Machine-learning estimates, not calculations

ML-estimated r²SCAN+rVV10 gives Ca-terminated CaZrO3 (010) (orthorhombic perovskite type) with a Rh (111) overlayer (remark: this method failed a lab check: a work of adhesion's change between two substrates) a work of separation of 1.36 J/m². ML-estimated r²SCAN+rVV10 predicts that an orthorhombic SrNbO3 (100)/orthorhombic V2MoO8 (010) junction (remark: this method failed a lab check: work of separation) has a work of separation of 3.08 J/m².